Rough figures, taken from calculations and perturbed at random.

The table lists the approximate r²SCAN+rVV10 with HSE06 band edges conduction-band edge of Mo0.75W0.25Se2 above that of MoSe2 for Mo0.75W0.25Se2 on MoSe2 as about 0.33 eV.
Going by approximate hybrid DFT (HSE06), the metastable (2-/-) level relative to the valence band maximum for F on O's site next to N on O's site in cubic Y2O3 (Ia-3) should be 5.33 eV.
Using approximate DFT (r2SCAN), we find that the valence-band edge of InAs above that of GaSb for the InAs/GaSb(001) interface is -0.20 eV.
Property: conduction-band edge of AlAs0.8125P0.1875 above that of AlAs; system: the junction between AlAs and AlAs0.8125P0.1875 on GaAs0.9375Sb0.0625(001); approximate HSE06 + spin-orbit coupling value: -0.09 eV.
For reference, the approximate r²SCAN (VASP, relaxed) E_seg (bulk → site) for B_Si at film site 9 (coordinated by 5 Ti and 1 Si) of the a-Ti0.50(Si,Ge)0.50/Si0.5Ge0.5 contact (sample 12) is about 0.33 eV.
The value we adopt for the approximate hybrid DFT (HSE06) complex binding energy for neutral defects (> 0 is attractive) of Re on W's site next to a vacancy of W in 2H-WSe2 (P63/mmc) (remark: the donor level of Re_W is probably too deep) is 0.9 eV.
